Values estimated by a neural network for known or invented materials (not calculations):

compound, method, remark, result
Pm-3m RuAl(110) on P21/c Ag2SiS3(001), ML-r2SCAN+rVV10, this method failed a lab check, work of separation 1.56 J/m²
junction between Al0.375In0.625P and In0.25Ga0.75As0.4375P0.5625 on a (001) GaAs substrate, ML-HSE06 with spin–orbit coupling, this method failed a lab check, electron barrier from the first layer into the second -0.22 eV